Predictions of a model fitted to DFT for possibly hypothetical materials (not calculations)

Crystal, Space group, Case, Theory, Remark, Result
Si0.75Ti0.25O1.26N0.49 glass, -, -, ML-DFT-r2SCAN, a learned potential made the glass, formation energy -2.34 eV/atom
largely disordered La3Ru on top of amorphous ZrO2, -, -, ML-DFT-r2SCAN, a learned potential made the glass, unrelaxed work of separation 4.20 J/m²
trigonal Ba8Bi15VO48, P312, "O vacancy (Va_O) diffusion, ion charge: -2, path: the easiest", ML-HSE06 on a learned potential's paths, -, migration barrier 1.03 eV
La2Mn8Ga2Pd9, I-4m2, -, ML-DFT-r2SCAN, -, plasma frequency 2.09 eV
bilayer GeP2S6, -, -, ML-r2SCAN+rVV10, this method failed a lab check, work of separation 0.259 J/m²
tetragonal CaMg30CoO32, P4/mmm, -, ML-DFT-r2SCAN, -, shear modulus 126 GPa
orthorhombic ZrCrB2, Amm2, -, ML-DFT-r2SCAN, -, bulk modulus 201 GPa
"BaO–SiO2–La2O3 glass (50 mol% BaO, 38.9 mol% SiO2, 11.1 mol% La2O3)", -, -, ML-r2SCAN+rVV10, a learned potential made the glass, formation energy -3.32 eV/atom
1L WSSe (S side down) on an Al (110) electrode, -, -, ML-r2SCAN+rVV10 with HSE06 band edges, this method failed a lab check, electron barrier 0.31 eV
trigonal Ba9Sr3Nb8O32, P-3, -, ML-DFT-HSE06, -, estimated band gap 4.92 eV
tetragonal CdSiAs2, I-42d, "O atom occupying an As lattice site (O_As), in the growth environment that most promotes this defect", ML-r2SCAN with HSE06 band edges, further charges may be stable, formation energy with Fermi level in mid gap 2.26 eV
Pm-3m FeRh(110) on I-42d CuGaTe2(110), -, -, ML-r2SCAN+rVV10 with HSE06 band edges, this method failed a lab check, electron barrier 0.53 eV
orthorhombic BaCu6Ge2S8, Pbcm, -, ML-DFT-r2SCAN, -, estimated band gap 1.22 eV
Hg2PS3Br, Ibam, -, ML-DFT-r2SCAN, -, static permittivity 16.7
triclinic KNa2LaAs2Se6, P1, -, ML-DFT-r2SCAN, -, hole mass 1.98 m_e
tetragonal LiIn3P2S2, P-4m2, "(112) surface, from the bulk band edges", ML-DFT-HSE06, -, ionization potential 5.96 eV